Estimated by a model fitted to DFT

[estimated DFT-HSE06] ferroelectric orthorhombic hafnium dioxide, (Zr_{Hf}–Mnᵢ) defect complex (remark: shallow levels aren't counted): transition level above valence band (+3/+2) = 2.15 eV
[estimated DFT-HSE06] corundum (aluminium oxide), (As_{O}–O_{Al}) defect complex (remark: shallow levels aren't counted): transition level above valence band (0/-1) = 3.91 eV
[ML-predicted DFT-HSE06] diamond cubic elemental silicon (No. 227), (Mnᵢ–Mnᵢ) defect complex (remark: shallow levels aren't counted): transition level above valence band (+1/0) = 0.87 eV